## SrZr0.5Sn0.5O3/SrHf0.25Sn0.75O3 on SrHfO3(001)
an ML model of a dielectric-dependent hybrid + spin-orbit coupling results
remark: this method failed a lab check
hole barrier from the first layer into the second: -0.06 eV

## junction between BaHfxTi1−xO3 (x = 0.75) and SrSnO3 on SrTiO3(001)
an ML model of a dielectric-dependent hybrid + spin-orbit coupling results
remark: this method failed a lab check
hole barrier from the first layer into the second: 0.55 eV

## BaHf0.25Ti0.75O3/YInO3 on LaScO3(001)
an ML model of a dielectric-dependent hybrid + spin-orbit coupling results
remark: this method failed a lab check
hole barrier from the first layer into the second: 0.01 eV

## junction between CaxPb1−xZrO3 (x = 0.5) and YScO3 on KTa0.25Sb0.75O3(001)
an ML model of a dielectric-dependent hybrid + spin-orbit coupling results
remark: this method failed a lab check
hole barrier from the first layer into the second: 1.06 eV

## junction between β-Al0.25In0.25Ga1.5O3 and β-AlGaO3 on β-Al0.25Ga1.75O3(010)
an ML model of a dielectric-dependent hybrid + spin-orbit coupling results
remark: this method failed a lab check
hole barrier from the first layer into the second: 0.03 eV

## SrTi0.25Ge0.75O3/KTaO3 on SrZr0.75Sn0.25O3(001)
an ML model of a dielectric-dependent hybrid + spin-orbit coupling results
remark: this method failed a lab check
hole barrier from the first layer into the second: 0.31 eV

## SrZrO3/PbSnO3 on NdScO3(001)
an ML model of a dielectric-dependent hybrid + spin-orbit coupling results
remark: this method failed a lab check
hole barrier from the first layer into the second: -1.02 eV

## β-Al0.5In0.5GaO3/β-AlIn0.25Ga0.75O3 on β-In0.25Ga1.75O3(−201)
an ML model of a dielectric-dependent hybrid + spin-orbit coupling results
remark: this method failed a lab check
hole barrier from the first layer into the second: 0.41 eV

## β-Al1.25In0.5Ga0.25O3/β-Al1.5In0.5O3 on β-Al1.5In0.25Ga0.25O3(001)
an ML model of a dielectric-dependent hybrid + spin-orbit coupling results
remark: this method failed a lab check
hole barrier from the first layer into the second: 0.15 eV

## junction between BaHfxGe1−xO3 (x = 0.5) and LaScxLu1−xO3 (x = 0.5) on SrHfO3(001)
an ML model of a dielectric-dependent hybrid + spin-orbit coupling results
remark: this method failed a lab check
hole barrier from the first layer into the second: -0.54 eV

## junction between SrZrxSn1−xO3 (x = 0.75) and SrZrO3 on SrZr0.75Sn0.25O3(001)
an ML model of a dielectric-dependent hybrid + spin-orbit coupling results
remark: this method failed a lab check
hole barrier from the first layer into the second: -0.03 eV

## junction between β-Al1.25In0.5Ga0.25O3 and β-Al0.25In0.25Ga1.5O3 on β-Al0.25In0.5Ga1.25O3(010)
an ML model of a dielectric-dependent hybrid + spin-orbit coupling results
remark: this method failed a lab check
hole barrier from the first layer into the second: -0.20 eV

## junction between AgTaO3 and SrZrO3 on BaSn0.5Ti0.5O3(001)
an ML model of a dielectric-dependent hybrid + spin-orbit coupling results
remark: this method failed a lab check
hole barrier from the first layer into the second: 1.00 eV

## junction between YxBi1−xGaO3 (x = 0.5) and La0.5Y0.5Al0.75Ga0.25O3 on SrTiO3(001)
an ML model of a dielectric-dependent hybrid + spin-orbit coupling results
remark: this method failed a lab check
hole barrier from the first layer into the second: 1.10 eV

## junction between BaxPb1−xHfO3 (x = 0.5) and Sr0.5Pb0.5Hf0.75Sn0.25O3 on PbHfO3(001)
an ML model of a dielectric-dependent hybrid + spin-orbit coupling results
remark: this method failed a lab check
hole barrier from the first layer into the second: -0.15 eV

## CaSnO3/Y0.5Bi0.5ScO3 on La0.5Y0.5Ga0.75In0.25O3(001)
an ML model of a dielectric-dependent hybrid + spin-orbit coupling results
remark: this method failed a lab check
hole barrier from the first layer into the second: -1.85 eV

## junction between CaZrO3 and BaTiO3 on PbSnO3(001)
an ML model of a dielectric-dependent hybrid + spin-orbit coupling results
remark: this method failed a lab check
hole barrier from the first layer into the second: -0.83 eV

## junction between PbHfO3 and PbHfxSn1−xO3 (x = 0.5) on SrHf0.75Sn0.25O3(001)
an ML model of a dielectric-dependent hybrid + spin-orbit coupling results
remark: this method failed a lab check
hole barrier from the first layer into the second: 0.17 eV

## junction between CaSnxGe1−xO3 (x = 0.75) and BaTixGe1−xO3 (x = 0.25) on Sr0.5Pb0.5SnO3(001)
an ML model of a dielectric-dependent hybrid + spin-orbit coupling results
remark: this method failed a lab check
hole barrier from the first layer into the second: -0.74 eV

## junction between KNbO3 and PbTiO3 on La0.5Y0.5Sc0.75Lu0.25O3(001)
an ML model of a dielectric-dependent hybrid + spin-orbit coupling results
remark: this method failed a lab check
hole barrier from the first layer into the second: -0.88 eV

## junction between SrxPb1−xTiO3 (x = 0.5) and LaAlO3 on La0.5Y0.5ScO3(001)
an ML model of a dielectric-dependent hybrid + spin-orbit coupling results
remark: this method failed a lab check
hole barrier from the first layer into the second: 0.90 eV

## junction between AgTaO3 and SrZrxHf1−xO3 (x = 0.75) on PbTiO3(001)
an ML model of a dielectric-dependent hybrid + spin-orbit coupling results
remark: this method failed a lab check
hole barrier from the first layer into the second: 1.02 eV

## β-AlGaO3/β-In0.5Ga1.5O3 on β-Ga2O3(−201)
an ML model of a dielectric-dependent hybrid + spin-orbit coupling results
remark: this method failed a lab check
hole barrier from the first layer into the second: -0.49 eV

## junction between β-AlInxGa1−xO3 (x = 0.5) and β-(AlxGa1−x)2O3 (x = 0.75) on β-AlIn0.25Ga0.75O3(010)
an ML model of a dielectric-dependent hybrid + spin-orbit coupling results
remark: this method failed a lab check
hole barrier from the first layer into the second: 0.12 eV